crystal & space group & theory & bulk elastic modulus [GPa] \\
\hline
Ba$_{2}$SrSc$_{2}$O$_{6}$ & No. 139 & ML-r²SCAN & 103 \\
ordered Mg$_{0.5}$Cd$_{2.5}$H$_{2}$ & No. 123 & ML-r²SCAN & 53 \\
Y4GeRh6C & P1 & ML-r²SCAN & 142 \\
CaYAgSe$_{2}$S & No. 63 & ML-r2SCAN+rVV10 & 58 \\